{"formula": "BaPdCuSi", "sg": "R3m", "xc": "ML-r2SCAN", "states at the Fermi level [per eV per atom]": 0.430}
{"formula": "Y5MgSi6", "sg": "C2/m", "xc": "ML-r2SCAN", "states at the Fermi level [per eV per atom]": 0.341}
{"formula": "Ce3Pt5Ge", "sg": "Imma", "xc": "ML-r2SCAN", "states at the Fermi level [per eV per atom]": 0.97}
{"formula": "Sm11Ni4Sn9", "sg": "P4/mmm", "xc": "ML-r2SCAN", "states at the Fermi level [per eV per atom]": 0.469}
{"formula": "Sc3InTe2", "sg": "Immm", "xc": "ML-r²SCAN+rVV10", "states at the Fermi level [per eV per atom]": 0.251}
{"formula": "LiSrCa2", "sg": "P4mm", "xc": "ML-r2SCAN", "states at the Fermi level [per eV per atom]": 1.05}
{"formula": "Ti2Mn3Co", "sg": "C2/c", "xc": "ML-r2SCAN", "states at the Fermi level [per eV per atom]": 0.711}
{"formula": "Y8Si3SbTe4", "sg": "R-3m", "xc": "ML-r²SCAN+rVV10", "states at the Fermi level [per eV per atom]": 0.183}
{"formula": "Y2Rh5B2As", "sg": "P4/mbm", "xc": "ML-r2SCAN", "states at the Fermi level [per eV per atom]": 0.284}
{"formula": "Hf6ReRh3N4", "sg": "R-3m", "xc": "ML-r2SCAN", "states at the Fermi level [per eV per atom]": 0.426}
{"formula": "Ba4Ir", "sg": "Cmmm", "xc": "ML-r²SCAN+rVV10", "states at the Fermi level [per eV per atom]": 0.73}
{"formula": "Sc4ZrAu5", "sg": "Pmmm", "xc": "ML-r2SCAN", "states at the Fermi level [per eV per atom]": 0.646}
{"formula": "YZrIr", "sg": "P-62m", "xc": "ML-r2SCAN", "states at the Fermi level [per eV per atom]": 1.05}
{"formula": "AlZr6N4", "sg": "Cmcm", "xc": "ML-r²SCAN+rVV10", "states at the Fermi level [per eV per atom]": 0.385}
{"formula": "WPd2Cu2", "sg": "P4/nmm", "xc": "ML-r2SCAN", "states at the Fermi level [per eV per atom]": 0.512}
{"formula": "MnTiTe2", "sg": "Pbcn", "xc": "ML-r²SCAN+rVV10", "states at the Fermi level [per eV per atom]": 0.244}
{"formula": "Ti6YTe2", "sg": "P-62m", "xc": "ML-r2SCAN", "states at the Fermi level [per eV per atom]": 0.81}
{"formula": "SrCaZnPt", "sg": "Pnma", "xc": "ML-r2SCAN", "states at the Fermi level [per eV per atom]": 0.495}
{"formula": "VPt12Ga3", "sg": "R-3", "xc": "ML-r2SCAN", "states at the Fermi level [per eV per atom]": 0.674}
{"formula": "Hf2GeSi", "sg": "P2_1/m", "xc": "ML-r2SCAN", "states at the Fermi level [per eV per atom]": 0.183}
{"formula": "Sc6Ga2O", "sg": "P-6m2", "xc": "ML-r2SCAN", "states at the Fermi level [per eV per atom]": 0.509}
{"formula": "Zr3Sc3Bi2Sb2", "sg": "Cmme", "xc": "ML-r2SCAN", "states at the Fermi level [per eV per atom]": 0.692}
{"formula": "CaRhPtGa2", "sg": "P4/nmm", "xc": "ML-r2SCAN", "states at the Fermi level [per eV per atom]": 0.389}
{"formula": "CaPt2Al", "sg": "P6_3/mmc", "xc": "ML-r2SCAN", "states at the Fermi level [per eV per atom]": 0.362}